Machine-learning estimates, not calculations

wurtzite AlN, S substituting for N and an extra Na atom between lattice sites on neighbouring sites; ML-predicted HSE06 (remark: shallow levels aren't counted); E(+1/0) − E_VBM 4.81 eV
monoclinic HfO2, Cu on Hf's site next to interstitial Fe; surrogate HSE06 (remark: shallow levels aren't counted); E(-2/-3) − E_VBM 4.56 eV
β-Ga2O3, Be_Ga substitution next to substitutional Y on the Ga sublattice; estimated HSE06 (remark: shallow levels aren't counted); 0/-1 ionization level above the VBM 1.24 eV
bixbyite In2O3, Te atom occupying an O site next to an extra, interstitial O atom; ML-HSE06 (remark: shallow levels aren't counted); 0/-2 level relative to the VBM 2.51 eV
silicon, nearest-neighbor pair of substitutional P on the Si sublattice and Mg on the Si site; ML-predicted HSE06 (remark: shallow levels aren't counted); position of the +1/0 level above the VBM 0.15 eV
InGaZnO4 in P2/m, substitutional W on the Zn site with substitutional P on the Zn site as its nearest neighbour, an ordered alloy; estimated HSE06 (remark: shallow levels aren't counted); thermodynamic charge transition level (+2/+1) from the valence band 2.79 eV
Hf0.5Zr0.5O2 in hafnia's polar orthorhombic form, with Hf and Zr in alternate (001) planes, C at a Zr site paired with substitutional S on the O sublattice; estimated HSE06 (remark: shallow levels aren't counted); +2/0 charge-state transition energy above the VBM 2.32 eV
tungstenite (WS2) in P63/mmc, complex of one Ag atom in place of a host W atom and Cl at a site normally held by S at nearest-neighbour separation; surrogate HSE06 (remark: shallow levels aren't counted); position of the -1/-2 level above the VBM 1.03 eV
rock-salt MgO, nearest-neighbor pair of selenium in place of one oxygen atom and scandium substituting for magnesium; ML-predicted HSE06 (remark: shallow levels aren't counted); ε(+3/+2) − E_V 0.32 eV
hafnon, HfSiO4, complex of Mg occupying one Si site and the Mo-on-Hf substitution at nearest-neighbour separation; ML-HSE06 (remark: shallow levels aren't counted); thermodynamic +2/+1 level above the valence band 0.7 eV
beta-Si3N4, strontium atom occupying a silicon site next to tantalum in place of one silicon atom; estimated HSE06 (remark: shallow levels aren't counted); thermodynamic -1/-2 level above the valence band 4.85 eV
cubic BAs in F-43m, nearest-neighbor pair of a missing As atom and a Te atom occupying an As site; estimated HSE06 (remark: shallow levels aren't counted); thermodynamic charge transition level (+2/+1) from the valence band 0.25 eV
4H-SiC, Ti substituting for Si beside substitutional Cd on the C sublattice; ML-HSE06 (remark: shallow levels aren't counted); transition level above valence band (+1/0) 0.71 eV
α-quartz SiO2, Br_O substitutional defect in the first coordination shell of a single Na atom replacing Si; ML-estimated HSE06 (remark: shallow levels aren't counted); transition level for +1/0 relative to the VBM 1.22 eV
zinc-blende GaAs, complex of O on the As sublattice and the Li_i defect at nearest-neighbour separation; surrogate HSE06 (remark: shallow levels aren't counted); energy of the +2/0 transition above the valence band top 0.46 eV
Cu2O in Pn-3m, interstitial H atom and Br at a site normally held by O on neighbouring sites; ML-estimated HSE06 (remark: shallow levels aren't counted); thermodynamic charge transition level (+2/+1) from the valence band 0.31 eV
zinc-blende AlAs, 1NN complex of the Sr_Al substitutional defect with the Si-on-Al substitution; ML-estimated HSE06 (remark: shallow levels aren't counted); energy of the +2/+1 transition above the valence band top 0.03 eV
diamond, one Cu atom in an interstitial position and As at a site normally held by C on neighbouring sites; ML-predicted HSE06 (remark: shallow levels aren't counted); ε(+2/+1) − E_V 1.96 eV
zinc-blende CdTe, molybdenum substituting for cadmium beside a Ga_Cd substitution; estimated HSE06 (remark: shallow levels aren't counted); thermodynamic +2/+1 level above the valence band 0.5 eV
θ-Al2O3 in C2/m, Nb on the Al sublattice next to the La-on-Al substitution; ML-estimated HSE06 (remark: shallow levels aren't counted); thermodynamic charge transition level (+2/+1) from the valence band 3.28 eV
tetragonal GeO2, P_O-Cu_i pair; estimated HSE06 (remark: shallow levels aren't counted); +7/+5 level, VBM-referenced 0.39 eV
zinc-blende ZnSe, Ni atom occupying a Zn site paired with a V_Zn vacancy; surrogate HSE06 (remark: shallow levels aren't counted); 0/-1 thermodynamic level (from VBM) 0.57 eV
hexagonal La2O3, Cu_La-In_La pair; ML-HSE06 (remark: shallow levels aren't counted); E(-2/-4) − E_VBM 4.82 eV
wurtzite GaN in P63mc, Sc on Ga's site next to interstitial N; estimated HSE06 (remark: shallow levels aren't counted); +1/0 thermodynamic level (from VBM) 1.69 eV
wurtzite ZnO in P63mc, Ti_Zn substitutional defect as a nearest neighbour of the Si_Zn substitutional defect; ML-estimated HSE06 (remark: shallow levels aren't counted); position of the +4/+3 level above the VBM 1.51 eV
rutile TiO2 in P42/mnm, substitutional As on the Ti sublattice beside an As_Ti substitution; estimated HSE06 (remark: shallow levels aren't counted); 0/-2 ionization level above the VBM 2.85 eV
monoclinic ZrO2, I_O-N_i complex; ML-HSE06 (remark: shallow levels aren't counted); transition level above valence band (0/-1) 3.39 eV
cubic ZnS, single Sn atom replacing Zn next to a single Ag atom replacing Zn; surrogate HSE06 (remark: shallow levels aren't counted); transition level above valence band (+1/-1) 2.32 eV
zinc-blende SiGe, nearest-neighbor pair of S at a Si site and a B atom occupying a Ge site, an ordered alloy; estimated HSE06 (remark: shallow levels aren't counted); ε(0/-1) referenced to the valence band edge 0.97 eV
rhombohedral LaAlO3 in R-3c, C on La's site next to interstitial vanadium (V, which isn't a vacancy); estimated HSE06 (remark: shallow levels aren't counted); transition level ε(3+/2+) measured from the VBM 2.56 eV
bixbyite Y2O3, nearest-neighbor pair of interstitial cobalt and lanthanum replacing an yttrium atom; ML-HSE06 (remark: shallow levels aren't counted); ε(+3/+2) referenced to the valence band edge 0.86 eV
fluorite CeO2, Na_Ce-P_O pair; estimated HSE06 (remark: shallow levels aren't counted); +4/+2 level relative to the VBM 1.56 eV